Machine-learning estimates, not calculations

Task: estimate the ML-r2SCAN result for Si_C–V_C pair, q = +2 in diamond.
Answer: long-range migration barrier 8.46 eV

Task: estimate the surrogate r2SCAN result for interstitial Mn in charge state 0 in LiTaO3 (R3c) (rhombohedral).
Answer: long-range migration barrier 0.95 eV

Q: What does surrogate HSE06 give for the +3 state of diffusing Cr interstitials in YF3 (orthorhombic)?
A: The activation energy for migration is 1.86 eV.

Task: estimate the ML-HSE06 result for diffusing La interstitials carrying total charge +3 in BAs (F-43m) (zinc-blende).
Answer: activation energy for migration 2.57 eV